# Predictions of a model fitted to DFT for possibly hypothetical materials (not first-principles results)

formula  method  ΔG_seg at grain boundaries [eV]
Hf impurity in Cu at T = 750 K  ML-r2SCAN  -0.83
O impurity in Pd at T = 700 K  ML-r2SCAN  -0.53
Ge impurity in Cu at T = 900 K  ML-r2SCAN  -0.37
Hg impurity in Ni at T = 600 K  ML-r2SCAN  -0.80
Cd in Pt at 600 K  ML-r2SCAN  -0.20
H impurity in Cu at T = 900 K  ML-r2SCAN  -0.19
Li impurity in W at T = 800 K  ML-r2SCAN  -0.81
Tl impurity in Ni at T = 600 K  ML-r2SCAN  -0.98
Pt in Al at 800 K  ML-r2SCAN  -0.56
Sc impurity in Co at T = 650 K  ML-r2SCAN  -0.79
Au impurity in Cu at T = 500 K  ML-r2SCAN  -0.33
Ru impurity in Ir at T = 550 K  ML-r2SCAN  -0.08
P impurity in Al at T = 500 K  ML-r2SCAN  -0.60
In in Ag at 600 K  ML-r2SCAN  -0.12
Br impurity in Ru at T = 450 K  ML-r2SCAN  -1.62
Zr in Al at 400 K  ML-r2SCAN  -0.47
V impurity in Rh at T = 550 K  ML-r2SCAN  -0.13
Sb solute in hcp Co at 700 K  ML-r2SCAN  -0.59
Hf impurity in Al at T = 800 K  ML-r2SCAN  -0.32
B impurity in Co at T = 600 K  ML-r2SCAN  -1.46
Y impurity in Co at T = 850 K  ML-r2SCAN  -1.48
Hf impurity in Cu at T = 700 K  ML-r2SCAN  -0.84
La impurity in Al at T = 650 K  ML-r2SCAN  -1.80
Cl impurity in Au at T = 650 K  ML-r2SCAN  -0.52
Cd in Ta at 600 K  ML-r2SCAN  -0.42
Ge impurity in Cu at T = 750 K  ML-r2SCAN  -0.38
I impurity in Al at T = 650 K  ML-r2SCAN  -1.78
F impurity in Cu at T = 450 K  ML-r2SCAN  -0.99
Rh impurity in Pd at T = 650 K  ML-r2SCAN  -0.11
Sb impurity in Cu at T = 400 K  ML-r2SCAN  -0.75
La impurity in Pd at T = 450 K  ML-r2SCAN  -0.99
Bi impurity in Cu at T = 500 K  ML-r2SCAN  -1.04